Task: estimate the ML-r²SCAN result for Ti and Ge on each other's sites in TiGe (space group F-43m) (charge: 0).
Answer: energy to exchange two nearby atoms 2.62 eV

Task: estimate the ML-r²SCAN result for Ba and Pb on each other's sites in BaSrPb (space group Pnma) (charge: 0).
Answer: energy to exchange two nearby atoms 3.40 eV